# Properties predicted by machine learning for real and hypothetical materials (not first-principles results)

ML-r2SCAN+U shifted to the HSE06 gap run on Na2Cr(CO3)(PO4) in P21/m, monoclinic finished: birefringence Δn at 589 nm = 0.10
ML-r2SCAN meta-GGA run on RhB3C3 in Pm-3n, cubic finished: energy of cohesion = 6.3 eV atom⁻¹